Surrogate-model predictions for materials that may not exist:

With ML-r²SCAN+rVV10, we obtain for Sr6Zn3P2N4 (Cmc2_1, #36) (remark: without LO-TO splitting) a highest phonon wavenumber at q = 0 (without LO–TO splitting) of 547 cm⁻¹.
With ML-r²SCAN+rVV10, we obtain for YThO2N (P3m1, #156) (remark: without LO-TO splitting) a highest phonon wavenumber at q = 0 (without LO–TO splitting) of 585 cm⁻¹.
Calculations on Na2WOF6 (Cm, #8) with ML-PBEsol+U (remark: without LO-TO splitting) yield a highest phonon wavenumber at q = 0 (without LO–TO splitting) of 993 cm⁻¹.
Calculations on Y2In2Bi2O9 (Pbam, #55) with ML-r²SCANh (remark: without LO-TO splitting) yield a highest phonon wavenumber at q = 0 (without LO–TO splitting) of 697 cm⁻¹.
With ML-r²SCAN+U, we obtain for Hg4O5 (Cmcm, #63) (remark: without LO-TO splitting) a highest phonon wavenumber at q = 0 (without LO–TO splitting) of 636 cm⁻¹.
Calculations on NbV3Te5RuO5 (Pm) with ML-r²SCAN (remark: without LO-TO splitting) yield a highest phonon wavenumber at q = 0 (without LO–TO splitting) of 650 cm⁻¹.
Calculations on Sr5Ca5Sb6F2 (Pnma) with ML-r²SCAN+rVV10 (remark: without LO-TO splitting) yield a highest phonon wavenumber at q = 0 (without LO–TO splitting) of 305 cm⁻¹.
Calculations on SnHf3Se6 (P6_3/mcm, #193) with ML-r²SCAN (remark: without LO-TO splitting) yield a highest phonon wavenumber at q = 0 (without LO–TO splitting) of 228 cm⁻¹.
Calculations on Li6Th2ScAlS10 (P-1, #2) with ML-r²SCAN (remark: without LO-TO splitting) yield a highest phonon wavenumber at q = 0 (without LO–TO splitting) of 414 cm⁻¹.
With ML-r²SCAN, we obtain for ordered Na1.5Li0.5O (P4_2/mnm, #136) (remark: without LO-TO splitting) a highest phonon wavenumber at q = 0 (without LO–TO splitting) of 588 cm⁻¹.
With ML-r²SCAN+rVV10, we obtain for ordered Al0.5Ga1.5Te2S (I4_1md, #109) (remark: without LO-TO splitting) a highest phonon wavenumber at q = 0 (without LO–TO splitting) of 444 cm⁻¹.
With ML-r²SCAN0, we obtain for La3NpO7 (P-1, #2) (remark: without LO-TO splitting) a highest phonon wavenumber at q = 0 (without LO–TO splitting) of 673 cm⁻¹.
Calculations on BaLi3O4 (Fm-3m, #225) with ML-r²SCAN0 (remark: without LO-TO splitting) yield a highest phonon wavenumber at q = 0 (without LO–TO splitting) of 823 cm⁻¹.
With ML-r²SCAN, we obtain for TiTaN (P4/mmm) (remark: without LO-TO splitting) a highest phonon wavenumber at q = 0 (without LO–TO splitting) of 607 cm⁻¹.
Calculations on ordered Hg0.5Mg0.5O (Pna2_1, #33) with ML-r²SCAN+rVV10 (remark: without LO-TO splitting) yield a highest phonon wavenumber at q = 0 (without LO–TO splitting) of 622 cm⁻¹.
Calculations on Mg3ZnCd2Te6 (Cmce, #64) with ML-r²SCAN+rVV10 (remark: without LO-TO splitting) yield a highest phonon wavenumber at q = 0 (without LO–TO splitting) of 273 cm⁻¹.